ML estimates for materials that may not exist (not simulated directly):

Task: estimate the ML-r2SCAN result for amorphous Fe86Ti14 oxide (remark: a learned potential made the glass).
Answer: total dielectric constant (electronic + ionic) 17.7

Q: What does ML-r2SCAN+rVV10 with HSE06 band edges give for monolayer tin disulfide/arsenic(01-12) (remark: this method failed a lab check)?
A: The n-type Schottky barrier is 0.22 eV.

Task: estimate the ML-r2SCAN+rVV10 result for titanium nitride (001) bonded to lanthanum indate (100) (remark: this method failed a lab check).
Answer: work of interfacial separation per unit area 1.86 J/m²

Task: estimate the ML-r2SCAN result for Ti2AlN on GaN(10-10).
Answer: interface energy per unit area -1.51 J/m²

Q: What does ML-r2SCAN with HSE06 band edges give for H at an interstitial site in orthorhombic Gd2Ta3O8S2 [Pnnm, no. 58] (remark: further charges may be stable)?
A: The (1+/0) level relative to the valence band maximum is 0.79 eV.

Q: What does ML-HSE06 give for monoclinic MnIn2Cl2F2 [C2/m, no. 12]?
A: The predicted bandgap is 2.81 eV.

Task: estimate the ML-r2SCAN+rVV10 result for cerium(111) bonded to polar orthorhombic hafnia-structured zirconia(110) (remark: this method failed a lab check).
Answer: work of interfacial separation per unit area 2.01 J/m²

Task: estimate the ML-r2SCAN and HSE06 result for La3NiAlSe7 [P63].
Answer: static dielectric constant κ 16.6

Q: What does ML-r2SCAN+rVV10 give for Ta4N5(001) deposited on LaCuO3(10-14) (remark: this method failed a lab check)?
A: The interface separation energy is 4.30 J/m².

Q: What does ML-r2SCAN give for monoclinic K3SbNb2B6O18 [Cc, no. 9]?
A: The ΔEf is -2.53 eV per atom.

Task: estimate the ML-r2SCAN result for cubic BaIn3 [Pm-3m, no. 221].
Answer: intraband plasma frequency 5.59 eV

Q: What does ML-r2SCAN give for cubic Li3Zn [Pm-3m, no. 221]?
A: The predicted bandgap is 0.00 eV.

Task: estimate the ML-r2SCAN result for orthorhombic aluminum chromate (Al2Cr3O12) [Pbcn, no. 60] (remark: without LO-TO splitting).
Answer: highest-frequency Γ mode without LO–TO splitting 1089 cm^-1

Task: estimate the ML-r2SCAN+rVV10 result for triclinic Sc2AlGaTe3S2 [P-1, no. 2].
Answer: bulk modulus 29.8 GPa

Task: estimate the ML-r2SCAN+rVV10 with HSE06 band edges result for C2 Ni5Ge3(001) on R-3c Ga2O3(01-12), fit 2 (remark: this method failed a lab check).
Answer: n-type Schottky barrier 1.17 eV

Task: estimate the ML model of a learned potential result for amorphous silicon-arsenic-antimony-selenium (14 at.% Si, 48 at.% As, 10 at.% Sb and 28 at.% Se).
Answer: mass per unit volume 4.22 g/cm^3

Q: What does ML-r2SCAN give for rhombohedral BaGaCo7Si9Ge5 [R-3, no. 148]?
A: The room-temperature resistivity is 55 μΩ-cm.

Task: estimate the ML-HSE06 result for trigonal CaMnCr4Fe2O16 [P3_221, no. 154].
Answer: ε∞ 4.61

Task: estimate the ML-r2SCAN result for tetragonal HgPd5ZnTe2 [I-4m2, no. 119].
Answer: predicted bandgap 0.00 eV

Task: estimate the ML-r2SCAN result for VPd3 on top of indium arsenide (100).
Answer: interface energy per unit area 0.30 J/m²

Task: estimate the ML-RPBE result for the cubic AgMoRe2(001) surface [Fm-3m, no. 225].
Answer: adsorption energy of atomic hydrogen at the GGA-RPBE level -0.15 eV

Task: estimate the ML-r2SCAN result for the orthorhombic LiPrTi2O6(100) surface [Pmc2_1, no. 26] (from the bulk band edges) (remark: 4f levels left out).
Answer: VBM depth below vacuum 6.70 eV

Task: estimate the ML-r2SCAN+rVV10 result for the trigonal TcCu2(01-11) surface [P-3m1, no. 164].
Answer: E_surf 2.29 J/m²

Q: What does ML-r2SCAN+rVV10 give for Cd3Hg3SbP2Cl3 [Pmma]?
A: The predicted bandgap is 1.14 eV.